Estimates, from a fitted model

ML-estimated volume per atom [Å³]
LiH7Se5NClO2: 14.99
CsCd0.98Zn0.02CO3F: 16.01
BeCuH3ClO3: 10.27
Sr2Pt2PbF14: 13.94
CrH10S2B4O8: 10.29
Dy3AlFeSe7: 23.1
Gd2F: 22.8
AlZr4Se8: 23.3
P4/mcc Nb4CoAs: 16.20
Sr2CuSb6H6NO10: 14.44
AgKI2: 36.6
FeAs2O6: 10.10
MnAl3P4H2O17: 10.90
BaGe6Rh12: 15.22
Rb2MnBi2Se5: 30.6
Ga5H8Br3FeN: 16.04